ML estimates for materials that may not exist:

formula	symmetry	functional	result
Li2UMoO7	P2_13, no. 198	ML-DFT-HSE06	optical dielectric constant 3.23
BaVOF5	Pbcm, no. 57	ML-DFT-r2SCAN	effective mass of holes 8.7 mₑ